Machine-learning estimates for materials that may not exist

Within ML-r2SCAN, the (130) surface of IrPd<sub>2</sub>Te<sub>2</sub> (#72) is found to have an E<sub>vac</sub> − E<sub>F</sub> of 4.69 eV.
Within ML-r2SCAN+U, InNbWO6 (Ima2) is found to have a conduction-band effective mass of 2.09 mₑ.
Ru2PtSn (P63/mmc) was studied in ML-PBEsol, where its electron-phonon resistivity at 300 K equals 34.6 μΩ·cm.
Within ML-r2SCAN, SrYAgSn3 (Fmmm) is found to have a predicted electronic band gap of 0.00 eV.
Within ML-r2SCAN, B<sub>31</sub>Fe<sub>44</sub>Ta<sub>25</sub> metallic glass (remark: a learned potential made the glass; the modulus is about 15% above a fully relaxed glass's) is found to have an elastic modulus (E) of 209 GPa.
Mn substituting for Ga (Mn<sub>Ga</sub>) in Ga<sub>2</sub>SrO<sub>4</sub> (#14) (Δμ at the growth limit of lowest defect ΔH<sub>f</sub>) was studied in ML-r2SCAN with HSE06 band edges (remark: further charges may be stable), where its energy of defect formation with the Fermi level at the gap centre equals 0.72 eV.
a-Ge<sub>20</sub>S<sub>33</sub>Se<sub>24</sub>Te<sub>23</sub> was studied in ML-r2SCAN (remark: a learned potential made the glass), where its static k value equals 9.9.
Within ML-r2SCAN, TiIrCuZn (I-4m2) is found to have a bulk elastic modulus of 194 GPa.